Estimates, from a fitted model

# ML-estimated Debye temperature [kelvins]; ML-estimated melting point [K]
CaAu0.7Cu0.3As: 241, 1388
W0.3Re0.7: 358, 3011
TcAs4: 416, 1373
Nd3Te6Si2: 193, 1435
HgSm: 170, 1466
FeMn2F6: 409, 1298
ErIr2B2: 262, 2212
Co12Sc2N7: 496, 1493
PPdO (P213): 337, 1169
CeRhIn4.43Sn0.57: 218, 1319
Eu3Te2 (P4/mbm): 166, 1673
HKO4SiSr2: 367, 1458
BaGeSb: 205, 1255
Pr1.88Ce0.12Zn3Ge6: 299, 1140
AlMnTaZr (Im-3m): 342, 1740
RbCoO2: 308, 1419
FeO3 (Pnma): 272, 443
Ga4Mo2Zr: 406, 1724
Ni6Mo6N: 476, 1704
Ta3.3Sb0.7 (Pm-3n): 255, 2305
Al20V2Gd: 452, 1270
CuLuGe: 330, 1646
Na0.6Ca0.4Cu3Ru4O12: 528, 1471
AuPd2: 232, 1595